Cs2AgGaAs2 (space group Ibam)
functional: ML-HSE06+D3
formation energy from the elements: -0.48 eV per atom

RbCuPdSe5 (space group P21/m)
functional: ML-r2SCAN
ε(0): 11.3

amorphous SiO2/HfO2 with a mixed-oxide dipole layer (50% Bi, 50% Li)
functional: ML-r2SCAN
remark: a learned potential made the glass; this method failed a lab check; the HfO2 is largely crystalline
Vth shift: -0.961 V

Y2CdPb3 (space group Cmmm)
functional: ML-r2SCAN
Drude plasma frequency: 5.16 eV

Ta2VO3(AsO4)3 (space group P-1)
functional: ML-r2SCAN
estimated E_gap: 2.56 eV

barium silicofluoride (space group Fm-3m), T = 300 K
functional: ML-r2SCAN
kL (no isotope scattering): 2.14 W/mK

Ge2Sb2Te5(0001) with a CaZn2As2(0001) overlayer
functional: ML-r2SCAN+rVV10 with HSE06 band edges
VBO (CaZn2As2 − Ge2Sb2Te5): 0.42 eV

amorphous (SiO2)0.63(SrO)0.22(GeO2)0.15
functional: ML-r2SCAN
remark: a learned potential made the glass
static dielectric constant ε0: 6.52

amorphous Ba82Al13Si5 oxide
functional: ML-r2SCAN with HSE06's shift
remark: a learned potential made the glass; this method failed a lab check
estimated Eg (Tauc): 3.92 eV

Mg2CoWO6 (space group P21/c)
functional: ML-r2SCAN+U and HSE06
ε∞: 4.40

Cu(001) on Y2SiO5(001) (X2 oxyorthosilicate structure)
functional: ML-r2SCAN+rVV10 with HSE06 band edges
electron injection barrier: 3.19 eV

InP(100) with a MnTe(10-10) overlayer
functional: ML-r2SCAN+rVV10 with HSE06 band edges
VBO (MnTe − InP): 0.82 eV

SrPd5(10-10) deposited on ZnGa2O4(111), lattice match 2
functional: ML-r2SCAN+rVV10
remark: this method failed a lab check
W_sep: 2.88 J/m2

Ba2P2TeO9 (space group P-1)
functional: ML-HSE06
estimated E_gap: 5.16 eV

SrLu2MgS5 (space group Pnma)
functional: ML-HSE06
estimated E_gap: 2.74 eV

Ca24Zr3RuO31S (space group P4mm)
functional: ML-r2SCAN, quasi-harmonic to first order
mean linear thermal expansion coefficient at 300 K from r2SCAN: 10.7 ×10⁻⁶ K⁻¹